Estimated by a model fitted to DFT

We ran surrogate r2SCAN+rVV10 on tetragonal SrGa4 (112) on face-centered cubic Pd (100) and found that its separation work is 3.5 J/m². When P63/mmc Zr(10-10) on Im-3m Mo(110) is calculated with surrogate r2SCAN+rVV10, the separation work is 4.6 J/m². When cubic SrMg (100) on cubic ZrOS (100) is calculated with surrogate r2SCAN+rVV10 (remark: this method failed a lab check: work of separation), the separation work is 2.1 J/m². We ran surrogate r2SCAN+rVV10 on cubic YMg (100) on orthorhombic BaZnF4 (110) (remark: this method failed a lab check: work of separation) and found that its separation work is 2.4 J/m².